Approximate values from a learned model.

Calculations on non-crystalline nickel-iron-silicon-phosphorus (45 at.% Ni, 29 at.% Fe, 6 at.% Si and 20 at.% P) with ML-r²SCAN (remark: a learned potential made the glass) yield a formation energy of -0.3 eV/atom.
With ML-r2SCAN and r2SCAN+rVV10, we obtain for SbAlO₃ (space group Cc, no. 9) a static permittivity of 9.
With ML-r2SCAN+rVV10, we obtain for germanium-tellurium-selenium glass (17 at.% Ge, 44 at.% Te and 39 at.% Se) (remark: a learned potential made the glass) a Young's modulus of 16 GPa.
With ML-r²SCAN, we obtain for the ZnNa₂Te₂(101) surface (space group Ibam, no. 72) a surface energy of 0.3 J/m².
Calculations on the Al₀.₀₆₂₅Ga₀.₉₃₇₅As₀.₁₂₅Sb₀.₈₇₅–InP heterointerface on a (001) GaSb substrate with ML-HSE06 with spin–orbit coupling (remark: this method failed a lab check) yield a hole barrier from the first layer into the second of 0.8 eV.
With ML-DD-RSH-CAM, we obtain for the silicon self-interstitial (Siᵢ) in Sr₃SiAs₄ (space group Pnma, no. 62) (remark: further charges may be stable) a transition level above valence band (+1/0) of 0.7 eV.
Calculations on the In₄ScAg₃(101̄1) surface (space group R3̄m, no. 166) with ML-r²SCAN yield a work function of 4.2 eV.
With ML-r²SCAN, we obtain for a neutral Ni vacancy in Zr4Ni3Cd9 (space group P-6m2) (Ni-rich) a defect formation energy of 1.2 eV.